AlHf on amorphous HfO2 with 2 O/nm² between them by ML-r2SCAN (remark: a learned potential made the glass; this method failed a lab check) → effective workfunction Φ_eff 3.62 eV
LuMg–Al2O3 interface by ML-r2SCAN (remark: a learned potential made the glass; this method failed a lab check) → effective workfunction Φ_eff 3.39 eV
Zr3V on amorphous Al2O3 with 2 O/nm² between them by ML-r2SCAN (remark: a learned potential made the glass; this method failed a lab check) → effective workfunction Φ_eff 3.62 eV
Tc3Cd–Al2O3 interface by ML-r2SCAN (remark: a learned potential made the glass; this method failed a lab check) → effective workfunction Φ_eff 3.97 eV
crystalline IrNb–Al2O3 interface, with 2 interfacial O atoms per nm² by ML-r2SCAN (remark: a learned potential made the glass; this method failed a lab check) → effective workfunction Φ_eff 4.50 eV
La3Si on amorphous Al2O3 by ML-r2SCAN (remark: a learned potential made the glass; this method failed a lab check) → effective workfunction Φ_eff 3.33 eV
HfNi–ZrO2 interface, with 2 interfacial O atoms per nm² by ML-r2SCAN (remark: a learned potential made the glass; this method failed a lab check) → effective workfunction Φ_eff 3.65 eV
crystalline OsPt–HfO2 interface, with 7 interfacial O atoms per nm² by ML-r2SCAN (remark: a learned potential made the glass; this method failed a lab check) → effective workfunction Φ_eff 6.11 eV
crystalline V3ZrN4 on amorphous Al2O3 with 4.5 O/nm² between them by ML-r2SCAN (remark: a learned potential made the glass; this method failed a lab check) → effective workfunction Φ_eff 5.19 eV
crystalline Pd3Ta–HfO2 interface, with 2 interfacial O atoms per nm² by ML-r2SCAN (remark: a learned potential made the glass; this method failed a lab check) → effective workfunction Φ_eff 4.50 eV
Be3Sr on amorphous HfO2 by ML-r2SCAN (remark: a learned potential made the glass; this method failed a lab check) → effective workfunction Φ_eff 3.26 eV
Ta3Re–SiO2 interface by ML-r2SCAN (remark: a learned potential made the glass; this method failed a lab check) → effective workfunction Φ_eff 4.01 eV
crystalline Bi3Rh–HfSiO4 interface, with 7 interfacial O atoms per nm² by ML-r2SCAN (remark: a learned potential made the glass; this method failed a lab check) → effective workfunction Φ_eff 5.19 eV
Sn3Pb–HfSiO4 interface by ML-r2SCAN (remark: a learned potential made the glass; this method failed a lab check) → effective workfunction Φ_eff 4.38 eV
Co–HfO2 interface, with 4.5 interfacial O atoms per nm² by ML-r2SCAN (remark: a learned potential made the glass; this method failed a lab check) → effective workfunction Φ_eff 4.98 eV
AlMg–ZrO2 interface by ML-r2SCAN (remark: a learned potential made the glass; this method failed a lab check) → effective workfunction Φ_eff 3.54 eV
CaNb–Al2O3 interface, with 7 interfacial O atoms per nm² by ML-r2SCAN (remark: a learned potential made the glass; this method failed a lab check) → effective workfunction Φ_eff 3.17 eV
BeTa–ZrO2 interface by ML-r2SCAN (remark: a learned potential made the glass; this method failed a lab check) → effective workfunction Φ_eff 3.87 eV
crystalline ZrTi–Al2O3 interface, with 2 interfacial O atoms per nm² by ML-r2SCAN (remark: a learned potential made the glass; this method failed a lab check) → effective workfunction Φ_eff 3.60 eV
HfY on amorphous Al2O3 with 2 O/nm² between them by ML-r2SCAN (remark: a learned potential made the glass; this method failed a lab check) → effective workfunction Φ_eff 3.37 eV
crystalline AuNbN2–Al2O3 interface, with 7 interfacial O atoms per nm² by ML-r2SCAN (remark: a learned potential made the glass; this method failed a lab check) → effective workfunction Φ_eff 5.78 eV
InNi–Al2O3 interface by ML-r2SCAN (remark: a learned potential made the glass; this method failed a lab check) → effective workfunction Φ_eff 4.02 eV
crystalline Hf3MoN4–ZrO2 interface, with 2 interfacial O atoms per nm² by ML-r2SCAN (remark: a learned potential made the glass; this method failed a lab check) → effective workfunction Φ_eff 3.72 eV
Os3Cr–Al2O3 interface by ML-r2SCAN (remark: a learned potential made the glass; this method failed a lab check) → effective workfunction Φ_eff 4.52 eV
Re3Pb–HfO2 interface by ML-r2SCAN (remark: a learned potential made the glass; this method failed a lab check) → effective workfunction Φ_eff 4.43 eV
Ca3Ta–HfSiO4 interface by ML-r2SCAN (remark: a learned potential made the glass; this method failed a lab check) → effective workfunction Φ_eff 3.65 eV
Zr3Ni on amorphous HfO2 with 4.5 O/nm² between them by ML-r2SCAN (remark: a learned potential made the glass; this method failed a lab check) → effective workfunction Φ_eff 3.56 eV
Hf3Os–Al2O3 interface by ML-r2SCAN (remark: a learned potential made the glass; this method failed a lab check) → effective workfunction Φ_eff 3.65 eV
crystalline Mo3Rh on amorphous HfO2 with 2 O/nm² between them by ML-r2SCAN (remark: a learned potential made the glass; this method failed a lab check) → effective workfunction Φ_eff 4.29 eV
LaSi3–SiO2 interface by ML-r2SCAN (remark: a learned potential made the glass; this method failed a lab check) → effective workfunction Φ_eff 3.43 eV
crystalline Zr3ScN4–Al2O3 interface, with 2 interfacial O atoms per nm² by ML-r2SCAN (remark: a learned potential made the glass; this method failed a lab check) → effective workfunction Φ_eff 3.92 eV
Fe3Ti–ZrO2 interface, with 4.5 interfacial O atoms per nm² by ML-r2SCAN (remark: a learned potential made the glass; this method failed a lab check) → effective workfunction Φ_eff 4.06 eV